# ML estimates (not calculations)

ML-r2SCAN+rVV10 gives TiO(001) deposited on hexagonal MoTe2(0001) (remark: this method failed a lab check) an ideal work of separation (W_sep) of 0.93 J m⁻².